Neural-network predictions for known or invented materials.

According to ML-r²SCAN+rVV10, bilayer LuHCl (remark: this method failed a lab check) has a work of separation W_sep of 0.24 J/m2. At the ML-r²SCAN+rVV10 with HSE06 band edges level, NdS2(100) [P21/c] grown on BaCeO3(010) [Pnma] (remark: 4f levels left out) shows a band offset VBM(NdS2) − VBM(BaCeO3) of 1.7 eV. At the ML-r²SCAN with HSE06's shift level, amorphous Al11Ti6Te72S11 (remark: a learned potential made the glass; this method failed a lab check) shows an estimated optical band gap E_g from the Tauc plot of 0.7 eV. At the ML-r²SCAN level, the a-HfO2/LaSb interface (remark: a learned potential made the glass; this method failed a lab check) shows an effective metal work function of 3.4 eV.